Surrogate-model predictions

SrSn (001) grown on RuO2 (100) / ML-estimated r2SCAN+rVV10 / interfacial work of separation: 2.15 J/m^2
Mo(110) on ZnAl2O4(001) (spinel structure) / ML-estimated r2SCAN+rVV10 (remark: this method failed a lab check: a work of adhesion's change between two substrates) / interfacial work of separation: 1.72 J/m^2
film of In (101) on TaB (111) / ML-estimated r2SCAN+rVV10 (remark: this method has passed no lab check, and failed one on pairs that react) / interfacial work of separation: 2.37 J/m^2
Ir3Si (101) grown on AgI (111)B / ML-estimated r2SCAN+rVV10 (remark: this method failed a lab check: work of separation) / interfacial work of separation: 1.3 J/m^2
P6/mmm YSi2(10-10) on Pnma NiGe(001) / ML-estimated r2SCAN+rVV10 / interfacial work of separation: 2.37 J/m^2
TiSi2 (010) [Cmcm] grown on Ta5Ge3 (110) / ML-estimated r2SCAN+rVV10 / interfacial work of separation: 4.12 J/m^2
TaMoN (001) grown on ThOTe (001) / ML-estimated r2SCAN+rVV10 (remark: this method failed a lab check: work of separation) / interfacial work of separation: 0.71 J/m^2
Rh(001) on W2B(101) (CuAl2 structure) / ML-estimated r2SCAN+rVV10 (remark: this method has passed no lab check, and failed one on pairs that react) / interfacial work of separation: 6 J/m^2
R-3m HgIn(10-14) on P63/mmc Ru(0001) / ML-estimated r2SCAN+rVV10 / interfacial work of separation: 2.59 J/m^2
film of Co (0001) on Mo2C (110) / ML-estimated r2SCAN+rVV10 (remark: this method has passed no lab check, and failed one on pairs that react) / interfacial work of separation: 3.9 J/m^2
CoGa3 (001) grown on WS2 (0001) / ML-estimated r2SCAN+rVV10 (remark: this method failed a lab check: work of separation) / interfacial work of separation: 0.76 J/m^2
TaB (001) grown on BaAg2 (112) / ML-estimated r2SCAN+rVV10 / interfacial work of separation: 2.16 J/m^2
I41/amd CaCrO4(100) on C2/c LuNbO4(22-1) / ML-estimated r2SCAN+rVV10 / interfacial work of separation: 1.08 J/m^2
Sc(0001) on Al2SiO5(001) (andalusite structure) / ML-estimated r2SCAN+rVV10 (remark: this method failed a lab check: a work of adhesion's change between two substrates) / interfacial work of separation: 2.34 J/m^2
LuRh2 (100) grown on t-ZrO2 (001) / ML-estimated r2SCAN+rVV10 (remark: this method failed a lab check: work of separation) / interfacial work of separation: 2.18 J/m^2
CuScS2 (11-20) grown on CaBr2 (010) / ML-estimated r2SCAN+rVV10 / interfacial work of separation: 0.65 J/m^2
Ta5B6 (010) grown on Ru (0001) / ML-estimated r2SCAN+rVV10 / interfacial work of separation: 6.67 J/m^2
PdF4 (110) grown on Al5C3N (0001) / ML-estimated r2SCAN+rVV10 / interfacial work of separation: 1.96 J/m^2
Fd-3m NdMg2(100) on I4/mmm K2MgH4(001) / ML-estimated r2SCAN+rVV10 (remark: this method failed a lab check: work of separation) / interfacial work of separation: 0.53 J/m^2
Hf3Ge2 (100) grown on β-Co (110) / ML-estimated r2SCAN+rVV10 / interfacial work of separation: 4.09 J/m^2
P63mc InN(10-10) on P21/c La2SiO5(100) / ML-estimated r2SCAN+rVV10 / interfacial work of separation: 1.15 J/m^2
WSi2 (001) grown on TiSi2 (111) [Fddd] / ML-estimated r2SCAN+rVV10 / interfacial work of separation: 2.76 J/m^2
ScB2 (11-20) grown on Mg3NF3 (100) / ML-estimated r2SCAN+rVV10 (remark: this method failed a lab check: work of separation) / interfacial work of separation: 1.41 J/m^2
P-4m2 HgCdTe2(112) [zincblende (110)] on Fm-3m Mg2Si(110) / ML-estimated r2SCAN+rVV10 / interfacial work of separation: 1.36 J/m^2
Fm-3m Pd(111) on P4/mmm K2PtCl4(001) / ML-estimated r2SCAN+rVV10 (remark: this method failed a lab check: work of separation) / interfacial work of separation: 0.28 J/m^2
film of Ta (110) on InTaO4 (−111) / ML-estimated r2SCAN+rVV10 (remark: this method failed a lab check: a work of adhesion's change between two substrates) / interfacial work of separation: 2.67 J/m^2
Sc2C (01-11) grown on YbSi2 (11-20) / ML-estimated r2SCAN+rVV10 / interfacial work of separation: 1.79 J/m^2
MoO3 (100) grown on KBr (110) / ML-estimated r2SCAN+rVV10 / interfacial work of separation: 0.22 J/m^2
Fddd TiSi2(111) on I4122 CdAs2(100) / ML-estimated r2SCAN+rVV10 (remark: this method failed a lab check: work of separation) / interfacial work of separation: 0.95 J/m^2
cubic GaN (110) grown on PbTe (110) / ML-estimated r2SCAN+rVV10 / interfacial work of separation: 1 J/m^2
I4/mmm MoSi2(110) on R-3m Sr3P2O8(0001) / ML-estimated r2SCAN+rVV10 (remark: this method failed a lab check: work of separation) / interfacial work of separation: 0.63 J/m^2
Mo (111) grown on ZrTe (11-20) / ML-estimated r2SCAN+rVV10 / interfacial work of separation: 2.84 J/m^2